1. TiNb(AsO4)3 (R3c): ML-HSE06 hybrid DFT high-frequency dielectric constant 3.38
2. ordered Ba1.2Sr0.8MoO5 (C2/c): ML-r2SCAN+U and HSE06 high-frequency dielectric constant 4.01